ML-r2SCAN gives amorphous SiO2/HfO2 with an oxide layer of 50% La and 50% Ta (remark: a learned potential made the glass; this method failed a lab check; the HfO2 is largely crystalline) a gate threshold voltage shift of -0.36 V.
ML-HSE06 gives a-Si0.62Y0.19Al0.19O1.652N0.105 (remark: a learned potential made the glass) an estimated bandgap with tail states of 5.2 eV.